ML-r²SCAN gives Hf2Pd on AlN(0001) an interfacial energy γ of 1.7 J/m². ML-r²SCAN gives a (101) slab of V$_3$Ir$_2$Pt$_3$ intermetallic (space group Immm, orthorhombic) an E$_{surf}$ of 2.5 J/m². ML-r²SCAN gives Nb4Pb2C3 (space group R-3m) a compression modulus of 106 GPa. ML-r²SCAN gives RbIn$_4$ intermetallic (space group I4/mmm, tetragonal) a Drude plasma frequency of 4.5 eV. ML-r²SCAN predicts that germanium silicon lanthanum sodium oxide glass (Si/(Ge+Si+La+Na) = 0.27, La/(Ge+Si+La+Na) = 0.26, Na/(Ge+Si+La+Na) = 0.11) (remark: a learned potential made the glass) has a zero-frequency dielectric constant of 11. ML-r²SCAN gives a (010) slab of AgCrRuO$_6$ (silver chromium ruthenium oxide) (space group Pna2$_1$, orthorhombic) a meta-GGA (r2SCAN) adsorption energy for *F of 0.9 eV. ML-r²SCAN predicts that S$_3$SnC$_4$ (space group Pm-3m, cubic) has a predicted band gap of 0.0 eV. ML-r2SCAN+rVV10 predicts that Mg–Zr–Si–C glass (21 at.% Mg, 15 at.% Zr, 25 at.% Si and 39 at.% C, 2.329 g/cc) (remark: a learned potential made the glass) has an energy of formation of 0.0 eV/atom. ML-r²SCAN predicts that a (103) slab of BaPt$_2$S$_2$ (barium platinum sulfide) (space group I4/mmm, tetragonal) has a WF of 4.0 eV. ML-r2SCAN+U predicts that CsMgMoF$_6$ (cesium magnesium molybdenum fluoride) (space group Imma, orthorhombic) (at 300 K) has a phonon thermal conductivity of the isotopically pure crystal of 1.3 W m-1 K-1. ML-r2SCAN and r2SCAN+rVV10 predicts that MgZn3Cd8S12 (space group Cmc21) has an ion-clamped dielectric constant of 5.3. ML-r²SCAN predicts that a-ZrO$_2$ with a Pt$_3$Re metal gate, with 7 interfacial O atoms per nm² (remark: a learned potential made the glass) has an unrelaxed W$_{sep}$ of 2.4 J/m². an ML model of a dielectric-dependent hybrid+SOC gives the YAl$_x$Sc$_{1-x}$O$_3$ (x = 0.5)/CaGeO$_3$ interface on Ca$_{0.5}$Pb$_{0.5}$Zr$_{0.5}$Ge$_{0.5}$O$_3$(001) (remark: this method failed a lab check) a conduction-band offset (CaGeO$_3$ minus YAl$_{0.5}$Sc$_{0.5}$O$_3$) of -3.2 eV. ML-r²SCAN gives the (0001) RbFe(CO$_3$)$_2$ surface (space group R-3, rhombohedral) an E$_{surf}$ of 0.3 J/m². ML-r²SCAN predicts that NbPd$_3$Te (niobium palladium telluride) (space group Pmmn, orthorhombic) has a Drude plasma frequency of 3.3 eV. ML-r2SCAN+rVV10 predicts that AsO$_2$F (space group Aea2, orthorhombic) has an E$_f$ of -1.5 eV/atom. ML-r2SCAN+rVV10 gives Mg(0001) in contact with MoO$_2$(−101) (remark: this method failed a lab check) a work of separation (WoS) of 1.9 J/m². ML-r²SCAN predicts that GdNbO$_3$ (gadolinium niobium oxide) (space group P2$_1$, monoclinic) has a static dielectric constant ε$_0$ of 17. ML-r²SCAN gives Ir$_2$Ru$_2$Au intermetallic (space group Cmmm, orthorhombic) a Drude plasma frequency of 6.5 eV. ML-r²SCAN predicts that Cs2MoO4 (space group C2/c) (at 300 K) has a phonon thermal conductivity of the isotopically pure crystal of 0.6 W m-1 K-1. an ML model of a dielectric-dependent hybrid+SOC gives the β-Ga$_2$O$_3$/β-Al$_x$In$_{1-x}$GaO$_3$ (x = 0.5) interface on β-Al$_{1.25}$In$_{0.25}$Ga$_{0.5}$O$_3$(001) (remark: this method failed a lab check) a conduction-band offset (β-Al$_{0.5}$In$_{0.5}$GaO$_3$ minus β-Ga$_2$O$_3$) of -0.1 eV. ML-HSE06+SOC gives the In$_{0.3125}$Al$_{0.5625}$Ga$_{0.125}$Sb/AlSb interface on In$_{0.4375}$Al$_{0.5625}$Sb(001) (remark: this method failed a lab check) a conduction-band offset (AlSb minus In$_{0.3125}$Al$_{0.5625}$Ga$_{0.125}$Sb) of 0.1 eV. ML-r2SCAN+rVV10 gives Mo(110) in contact with CoSi$_2$(111) (remark: this method failed a lab check) a work of separation (WoS) of 4.5 J/m². ML-r²SCAN gives a-HfSiO$_4$ with a W$_3$Co metal gate (remark: a learned potential made the glass) an unrelaxed W$_{sep}$ of 1.8 J/m². ML-r2SCAN+U predicts that a (40-3) slab of RaCrF$_6$ (radium chromium fluoride) (space group C2/m, monoclinic) has an ionization potential (IP) of 8.1 eV. ML-r²SCAN predicts that C and N on each other's sites in lanthanum dicyanamide (LaC$_6$N$_9$) (space group Cmcm, orthorhombic) (charge: 0) has an E$_f$ (close antisite pair) of 1.9 eV. an ML model of the study of adsorption in HSE06+D4 (starting from r2SCAN's structures) predicts that the (011) surface of PtHf (space group Pnma) has a HSE06+D4 adsorption energy of hydrogen of -0.9 eV. ML-r²SCAN gives the neutral $\mathrm{V_{Co}}$ defect in HfCo$_4$B$_4$ (hafnium cobalt boride) (space group P4$_2$/n, tetragonal) (Co-rich) a defect formation enthalpy ΔH$_f$ of 2.1 eV. ML-r²SCAN predicts that WIr3 on β-Ga2O3(-201) has an interfacial energy γ of 2.6 J/m². ML-r2SCAN with HSE06 band edges gives a ScSn$_2$/ZnO(000-1) stack (remark: this method failed a lab check) an n-type barrier height of 0.2 eV. ML-r²SCAN gives MnIr$_4$Ga$_2$Ge (manganese iridium gallium germanide) (space group C2/m, monoclinic) a predicted band gap of 0.0 eV. ML-r²SCAN predicts that Sc$_4$SiTe$_2$S (space group P2/m, monoclinic) has a predicted band gap of 0.0 eV.